Estimated by a model fitted to DFT

Crystal; Symmetry; Case; Theory; Result
SiC; F-43m; 0 state of the interstitial P atom, 3C; ML-predicted r2SCAN; diffusion barrier 1.53 eV
Cu2O; Pn-3m; Al atom at an interstitial site carrying total charge +1, cuprite; ML-predicted r2SCAN; long-range migration barrier 0.92 eV
GaN; -; Ni_i^+3, wurtzite; estimated HSE06; activation energy for migration 1.59 eV
ZnO; P63mc; tellurium hopping via vacancies, wurtzite, on O's site, paired with a vacancy of O, charge +2; ML-predicted r2SCAN; migration barrier 2.09 eV